Estimated by a model fitted to DFT

compound	theory	remark	work of separation [J/m²]
hexagonal BN(0001)/monoclinic TiS3(001) junction	ML-r2SCAN+rVV10	-	0.3
Cmmm BiTi8O7(010) on Fm-3m BaF2(111)	ML-r2SCAN+rVV10	this method failed a lab check: work of separation	0.87
orthorhombic FeAl6(001)/rhombohedral GeSb2Te4(0001) junction	ML-r2SCAN+rVV10	this method failed a lab check: work of separation	1
hexagonal Ti(0001)/trigonal CaSb2O6(10-12) junction	ML-r2SCAN+rVV10	this method failed a lab check: work of separation	5.55
interface between TiAl(101) and BaO-terminated BaSnO3(001) (cubic perovskite structure)	ML-r2SCAN+rVV10	this method failed a lab check: a work of adhesion's change between two substrates	1.23
hexagonal MoC(11-20)/hexagonal MnTe(10-12) junction	ML-r2SCAN+rVV10	this method failed a lab check: work of separation	1.89
cubic Ba3SnO(110)/stannite Cu2CdGeTe4(110) junction	ML-r2SCAN+rVV10	this method failed a lab check: work of separation	1.36
fcc Al(110)/pyrite-type PdAs2(100) junction	ML-r2SCAN+rVV10	-	1.69
trigonal GeO2(10-10)/hexagonal CuAlO2(11-20) junction	ML-r2SCAN+rVV10	-	2.26
cubic AuZn(110)/tetragonal MnAl(001) junction	ML-r2SCAN+rVV10	-	2.87
TiSi2(010) [Fddd]/rhombohedral AlF3(11-20) junction	ML-r2SCAN+rVV10	this method failed a lab check: work of separation	0.66
tetragonal HgI2(001)/orthorhombic AlO2H(100) junction	ML-r2SCAN+rVV10	-	0.27
Fm-3m Cu(110) on P63/mmc ZrNi3(0001)	ML-r2SCAN+rVV10	-	3.47
P6/mmm CoSn(10-10) on P6422 TaSi2(10-11)	ML-r2SCAN+rVV10	-	3.1
L12 NbIr3(100)/fcc Cu(111) junction	ML-r2SCAN+rVV10	-	4.23
P6222 NbGe2(10-11) on R3m InSe(0001)	ML-r2SCAN+rVV10	this method failed a lab check: work of separation	0.44